Crystal	Functional	Remark	Formation energy per atom [eV/atom]
melt-quenched amorphous Hf$_{0.74}$Ca$_{0.22}$Ga$_{0.04}$O$_{1.461}$N$_{0.199}$	ML-r²SCAN+rVV10	a learned potential made the glass	-3.36
amorphous Ta44W47B9	ML-r²SCAN	a learned potential made the glass	0.18
amorphous Sc36C44H20 at 2.696 g/cm³	ML-r²SCAN+rVV10	a learned potential made the glass	-0.27
amorphous In79Cu21 oxide	ML-r²SCAN+rVV10	a learned potential made the glass	-1.68